ML estimates (not first-principles results)

When Br6 Cs2 Po1 (Fm3̄m) is calculated with ML-r²SCAN+rVV10 shifted to the HSE06 gap, the absorption threshold for vertical transitions at α = 10 μm⁻¹ is 3.45 eV.
When Na2ZrSe6S3 (Pbam) is calculated with ML-r²SCAN shifted to the HSE06 gap, the absorption threshold for vertical transitions at α = 10 μm⁻¹ is 2.41 eV.
We ran ML-r²SCAN+rVV10 shifted to the HSE06 gap on C₈H₈CuP₄NaSc₂Se₄ (P2₁/c) and found that its absorption threshold for vertical transitions at α = 10 μm⁻¹ is 3.29 eV.
We ran ML-r²SCAN+rVV10 shifted to the HSE06 gap on Br2 N2 O1 Rb12 Zn1 Zr13 (P1̄) and found that its absorption threshold for vertical transitions at α = 10 μm⁻¹ is 1.41 eV.
When C₁₈H₃₈Br₄CrO₄Zn₂ (P1̄) is calculated with ML-r²SCAN+rVV10 shifted to the HSE06 gap, the absorption threshold for vertical transitions at α = 10 μm⁻¹ is 6.38 eV.
When BiFe2AuO6 (R3) is calculated with ML-r²SCAN shifted to the HSE06 gap, the absorption threshold for vertical transitions at α = 10 μm⁻¹ is 2.33 eV.
When Ca3 Cr1 F9 (Cc) is calculated with ML-r²SCAN shifted to the HSE06 gap, the absorption threshold for vertical transitions at α = 10 μm⁻¹ is 8.69 eV.
When Cl6 Na1 V5 (C2/m) is calculated with ML-r²SCAN+rVV10 shifted to the HSE06 gap, the absorption threshold for vertical transitions at α = 10 μm⁻¹ is 2.39 eV.